Output of a DFT surrogate for known or invented materials (not simulated directly).

La2O2Te(101) [I4/mmm] with a TaB2(10-12) [P6/mmm] overlayer, fit 2 by ML-r2SCAN+rVV10 with HSE06 band edges (remark: this method failed a lab check) -> electron barrier 1.04 eV
La2Ni2Ge (space group Cmcm), (010) surface by ML-r2SCAN -> adsorption energy of H2O by r2SCAN -0.71 eV
AgPd5As4 (space group C2/m) by ML-r2SCAN -> energy of formation -0.24 eV/atom
amorphous Ge29As28H43 by ML-r2SCAN+rVV10 (remark: a learned potential made the glass) -> density 4.43 g/cm³
NbIr/diamond(110) Schottky contact by ML-r2SCAN -> interface energy 4.02 J/m²
(103)-oriented TlCa2LaCd2O7 surface (space group P4/mmm) by ML-r2SCAN -> ionization energy 4.62 eV
β-Ga1.5Al0.5O3/β-Ga0.75Al1.25O3, strained to β-AlGaO3 (−201) by an ML model of a dielectric-dependent hybrid + spin-orbit coupling (remark: this method failed a lab check) -> hole barrier from the first layer into the second 0.27 eV
Mg8Sn3GeTe4P8 (space group P-1) by ML-r2SCAN+rVV10 -> predicted band gap 1.25 eV
Si0.73B0.27O1.5N0.24 glass by ML-r2SCAN with HSE06's shift (remark: a learned potential made the glass; this method failed a lab check) -> predicted Tauc gap 6.11 eV
Zr3Pb/a-HfO2 interface by ML-r2SCAN (remark: a learned potential made the glass; this method failed a lab check) -> effective work function 3.53 eV
monolayer α-In2Se3 (octahedral In down) supported on Ru(11-20) by ML-r2SCAN+rVV10 with HSE06 band edges (remark: this method failed a lab check) -> electron barrier -0.05 eV
In71Ge3Sb26 glass (at.%) by ML-r2SCAN+rVV10 (remark: a learned potential made the glass) -> formation energy 0.02 eV/atom
Ba2AsEuO6 (space group C2/m) by ML-r2SCAN -> mean electron mass 8.9 m_e
Zn4P6N12O (space group I-43m), neutral missing O atom (v_{O}), O-rich limit by ML-r2SCAN -> defect formation energy 5.17 eV
Ge4Si26Sb6Te64 glass (at.%) by ML-r2SCAN with HSE06's shift (remark: a learned potential made the glass; this method failed a lab check) -> predicted Tauc gap 1.05 eV
amorphous P79H21 at 2.646 g/cm³ by ML-r2SCAN+rVV10 (remark: a learned potential made the glass) -> Young's modulus 110 GPa